A fitted model's guesses for materials that may not exist (not first-principles results):

With ML-r2SCAN+rVV10, we obtain for Ca (001) bonded to KBr (110) (remark: this method failed a lab check) a work of adhesion (at most twice the metal's surface energy) of 0.34 J/m².

Calculations on Au (001) bonded to LaInO3 (010) with ML-r2SCAN+rVV10 (remark: this method failed a lab check) yield a work of adhesion (at most twice the metal's surface energy) of 1.6 J/m².

Calculations on CuAu (101) bonded to KCl (110) with ML-r2SCAN+rVV10 (remark: this method failed a lab check) yield a work of adhesion (at most twice the metal's surface energy) of 0.46 J/m².

Calculations on Cr (110) bonded to Ni2Si (210) with ML-r2SCAN+rVV10 (remark: this method failed a lab check) yield a work of adhesion (at most twice the metal's surface energy) of 4.4 J/m².